Estimated by a model fitted to DFT

| formula | theory | remark | work of separation [J/m²] |
|---|---|---|---|
| Sn(100) [I4$_{1}$/amd]/Ag$_{2}$SO$_{4}$(011) [Fddd] stack | ML-r2SCAN+rVV10 | this method failed a lab check: work of separation | 0.89 |
| interface between Na(110) and LiGaO$_{2}$(100) | ML-r2SCAN+rVV10 | this method failed a lab check: a work of adhesion's change between two substrates | 1.47 |
| WTe$_{2}$(001) [Pmn2$_{1}$]/Ba$_{2}$Nb$_{5}$O$_{9}$(001) [P4/mmm] stack | ML-r2SCAN+rVV10 | - | 0.91 |
| P4/mmm CuAu(110) on P63/mmc NiSb(10-10) | ML-r2SCAN+rVV10 | - | 1.76 |
| Pm-3m Fe4N(100) on P42/n Zr3Si(100) | ML-r2SCAN+rVV10 | - | 3.74 |
| ThP(100) [Fm$\bar{3}$m]/Mo(110) [Im$\bar{3}$m] stack | ML-r2SCAN+rVV10 | - | 2.92 |
| Li(110) on In2O3(110) (bixbyite structure) | ML-r2SCAN+rVV10 | this method failed a lab check: a work of adhesion's change between two substrates | 2.66 |
| Li$_{3}$Sb(110) [Fm$\bar{3}$m]/C(111) [Fd$\bar{3}$m] stack | ML-r2SCAN+rVV10 | - | 2.53 |
| P63/mmc AlTi4N3(0001) on Fm-3m Rb2Se(110) | ML-r2SCAN+rVV10 | this method failed a lab check: work of separation | 1.03 |
| TlAgTe(101) [Pnma]/Li$_{2}$PdO$_{2}$(001) [Immm] stack | ML-r2SCAN+rVV10 | - | 0.39 |
| Fddd RuAl2(001) on R3m BaTiO3(11-20) | ML-r2SCAN+rVV10 | - | 1.17 |
| K$_{2}$O(110) [Fm$\bar{3}$m]/ZnGeP$_{2}$(110) [I$\bar{4}$2d] stack | ML-r2SCAN+rVV10 | - | 1.15 |
| SrRuO$_{3}$(100) [Pnma]/LaRu$_{2}$(110) [Fd$\bar{3}$m] stack | ML-r2SCAN+rVV10 | - | 3.46 |
| MoO$_{2}$(100) [P4$_{2}$/mnm]/SiO$_{2}$(10$\bar{1}$0) [P3$_{2}$21] stack | ML-r2SCAN+rVV10 | this method failed a lab check: work of separation | 3.2 |
| Cr(100) [Im$\bar{3}$m]/YPd$_{3}$(111) [Pm$\bar{3}$m] stack | ML-r2SCAN+rVV10 | - | 2.68 |
| La(110) [Fm$\bar{3}$m]/RbTmO$_{2}$(0001) [R$\bar{3}$m] stack | ML-r2SCAN+rVV10 | this method failed a lab check: work of separation | 0.27 |
| Pmmn Ag3Sn(001) on Fm-3m TaN(100) | ML-r2SCAN+rVV10 | - | 1.49 |
| P6/mmm YSi2(11-20) on Pm-3m ZrRu(110) | ML-r2SCAN+rVV10 | - | 2.97 |
| Co$_{2}$MnSn(100) [Fm$\bar{3}$m]/HfC(100) [Fm$\bar{3}$m] stack | ML-r2SCAN+rVV10 | - | 3.46 |
| MgTe(11$\bar{2}$0) [P6$_{3}$mc]/K$_{2}$Pt(110) [Fm$\bar{3}$m] stack | ML-r2SCAN+rVV10 | - | 0.58 |
| P4/nmm Ta2Se(001) on P21/m Ta2Se3(10-1) | ML-r2SCAN+rVV10 | - | 0.48 |
| NbRh$_{3}$(111) [Pm$\bar{3}$m]/YB$_{12}$(111) [Fm$\bar{3}$m] stack | ML-r2SCAN+rVV10 | - | 5.99 |
| Au(110) [Fm$\bar{3}$m]/Sr$_{3}$SiO(100) [Pnma] stack | ML-r2SCAN+rVV10 | this method failed a lab check: work of separation | 2.41 |
| Fe$_{4}$N(100) [Pm$\bar{3}$m]/PdGe(011) [Pnma] stack | ML-r2SCAN+rVV10 | - | 3.21 |